# Learned estimates of DFT results for possibly hypothetical materials

formula & functional & remark & electron Schottky barrier [eV] \\
\hline
cubic YB$_{12}$(111)/cubic ZnS(100), fit 2 & ML-r2SCAN+rVV10 with HSE06 band edges & this method failed a lab check & 1.71 \\
cubic YSb(100)/tetragonal ZnF$_2$(100) & ML-r2SCAN+rVV10 with HSE06 band edges & this method failed a lab check & 0.80 \\
cubic LiZn(111)/cubic LaN(100) & ML-r2SCAN+rVV10 with HSE06 band edges & this method failed a lab check & -0.42 \\
Pm-3m ScPd3(100) on I-43d Bi4Si3O12(100), fit 4 & ML-r2SCAN+rVV10 with HSE06 band edges & this method failed a lab check & 2.09 \\